A fitted model's guesses for real and hypothetical materials

At the ML-r2SCAN level, a crystalline Pt3ZrN4/a-HfO2 stack (remark: a learned potential made the glass; this method failed a lab check) shows an effective work function of 4.45 eV. According to ML-r2SCAN+rVV10 with HSE06 band edges, Amm2 BaTiO3(010) on P63mc ZnO(11-20) has a valence offset (film less substrate) of -0.48 eV. At the ML model of the study of adsorption in HSE06 (starting from r2SCAN's structures) level, orthorhombic Ir-Au compound IrAu(1110) surface (space group Imma, orthorhombic) shows an adsorption energy of H by HSE06 of -0.57 eV. According to ML-r2SCAN+rVV10, Rh(111) on Zr-ended CaZrO3(010) (orthorhombic perovskite structure) (remark: this method failed a lab check) has a work of separation of 1.70 J/m².